Rough figures, taken from calculations and perturbed at random.

Within the approximate r²SCAN+rVV10 with HSE06 band edges approximation, the ΔE$_v$ (LaScO$_3$ relative to RbHoSe$_2$) for the LaScO$_3$(111)/RbHoSe$_2$(10-14) heterojunction (remark: 4f levels left out) takes the value about -2.98 eV.
This section concerns the Ge$_2$Sb$_2$Te$_5$(0001)/tetragonal ZrO$_2$(101) heterojunction, whose ΔE$_v$ (Ge$_2$Sb$_2$Te$_5$ relative to ZrO$_2$) in approximate r²SCAN+rVV10 with HSE06 band edges is about 3.68 eV.
When the MgV$_2$O$_6$(001)/NdNbO$_4$(110) heterojunction (remark: 4f levels left out) is treated with approximate r²SCAN+rVV10 with HSE06 band edges, the ΔE$_v$ (MgV$_2$O$_6$ relative to NdNbO$_4$) is -0.16 eV.
Approximate r²SCAN+rVV10 with HSE06 band edges puts the ΔE$_v$ (ZrO$_2$ relative to K$_3$OI) for Pca21 ZrO2(100) on Pm-3m K3OI(100) at -1.63 eV.
Using approximate r²SCAN+rVV10 with HSE06 band edges, we find that the ΔE$_v$ (AlInN$_2$ relative to HfZrO$_4$) for Pmc21 AlInN2(110) [wurtzite (10-10)] on P-1 HfZrO4(101) [baddeleyite (-101)] is about 0.87 eV.
For the SrMoO$_4$(101)/BeO(10-10) heterojunction, the approximate r²SCAN+rVV10 with HSE06 band edges ΔE$_v$ (SrMoO$_4$ relative to BeO) is 0.7 eV.
With approximate r²SCAN+rVV10 with HSE06 band edges, the ΔE$_v$ (MnPS$_3$ relative to C) for C2/m MnPS3(001) on Fd-3m C(100) is about -0.21 eV.
